formula & theory & remark & work per unit area to separate the interface without relaxation [J m⁻²] \\
\hline
Ta$_{3}$Bi on a SiO$_{2}$ substrate & ML-r2SCAN & a learned potential made the glass & 0.29 \\